Compound & Symmetry & Functional & Lowest plasma frequency [eV] \\
\hline
GaNiGe$_4$PtAu & P$\bar{4}$m2 & ML-r²SCAN & 4.15 \\
NiZn2Al & Pm & ML-r²SCAN & 5.35 \\